# Surrogate-model predictions for real and hypothetical materials (not calculations)

When rhombohedral Pd<sub>4</sub>SeZn<sub>10</sub> in R-3m is calculated with ML-r²SCAN, the lowest plasmon frequency is 13 eV.
When monoclinic In<sub>5</sub>Rh<sub>2</sub>Y<sub>4</sub> in P2/m is calculated with ML-r²SCAN, the lowest plasmon frequency is 13 eV.
We ran ML-r²SCAN on Sc5Mo2C7 in Cmmm and found that its lowest plasmon frequency is 15 eV.
We ran ML-r²SCAN on trigonal Zn<sub>2</sub>Cu<sub>9</sub>GeAu<sub>6</sub> in P3<sub>1</sub>21 and found that its lowest plasmon frequency is 12 eV.
When hexagonal In<sub>3</sub>Rh<sub>2</sub>Sc<sub>3</sub> in P-62m is calculated with ML-r²SCAN, the lowest plasmon frequency is 13 eV.
When monoclinic Sc<sub>2</sub>GaAg<sub>2</sub>Sb<sub>4</sub>Pt in P2<sub>1</sub>/c is calculated with ML-r²SCAN, the lowest plasmon frequency is 14 eV.
When orthorhombic SnNi<sub>6</sub>Zn<sub>2</sub>Ca<sub>2</sub>Sb<sub>2</sub>At<sub>3</sub> in Pmmm is calculated with ML-r²SCAN, the lowest plasmon frequency is 14 eV.
We ran ML-r²SCAN on tetragonal Mo<sub>14</sub>SnTa<sub>9</sub>Sc<sub>7</sub> in P4/mmm and found that its lowest plasmon frequency is 15 eV.
When orthorhombic Ir<sub>2</sub>Cu<sub>3</sub>Co<sub>2</sub>V<sub>2</sub>Hf<sub>2</sub> in Amm2 is calculated with ML-r²SCAN, the lowest plasmon frequency is 14 eV.
When Mg3Zn2In2 in C2/m is calculated with ML-r²SCAN, the lowest plasmon frequency is 12 eV.
We ran ML-r²SCAN on Sb4Ir5Pt15 in R3m and found that its lowest plasmon frequency is 22 eV.
We ran ML-r²SCAN on tetragonal AuCo<sub>2</sub>Y<sub>3</sub> in P4/mmm and found that its lowest plasmon frequency is 12 eV.